Estimates, from a fitted model

# ML-estimated band gap [eV]; ML-estimated formation enthalpy [eV/atom]; ML-estimated CTE [10⁻⁶/K]; ML-estimated incompressibility [GPa]; ML-estimated dielectric constant
Cu2ZnGe0.35Sn0.65Se4 = 1.08 -0.47 9 63 12
Al4GeS4 = 2.36 -0.96 10 48.1 12
Bi0.94P0.06F3 = 4.46 -2.39 22 43.9 37
Sb4Cl0.5Br1.5O5 = 2.84 -1.31 19 27.7 16
MnAgP = 0.64 -0.21 16 83 19
LaNb0.94Ta0.06O4 = 4.30 -3.43 9 115 20
SbSeF = 2.00 -1.14 21 27.2 47
Tb4Ti(SO)4 = 0.97 -3.03 11 101 27
TaTl0.92Cu0.08S3 = 0.75 -0.89 14 34.2 41
La0.6Ce1.4O3 = 2.63 -3.78 12 110 23
Zn0.85Cd0.15O = 2.84 -1.72 4.3 132 9
MnTeO3 = 3.51 -1.54 12 58 13
PbHf0.15Ti0.85O3 = 3.75 -2.55 6.3 76 120
Ca0.2Sr0.8BrF = 6.76 -3.38 25 49.2 9
Rb3Ga(VO4)2 = 3.48 -2.40 24 41.1 8
Ba4In0.99Ga0.01AgSe6 = 2.31 -1.69 15 41.9 13
Li2TeS2.94Se0.06 = 1.96 -0.76 23 29.4 16
monoclinic LiBi0.1Sb0.9Se2 (C2/c) = 0.66 -0.68 22 32.2 52
CsSmMgS3 = 3.42 -1.98 18 31.9 11
SmYO3 = 5.39 -3.87 9 150 21
SrGa1.6In0.4Se4 = 2.71 -1.20 13 35.6 10
Sb2S2.94Se0.06 (Pnma) = 1.66 -0.28 19 27.8 80
SeS2Cl2O2 = 2.82 -0.60 31 10.9 6.3
Ag0.99Li0.01O3P = 4.04 -1.81 16 54 9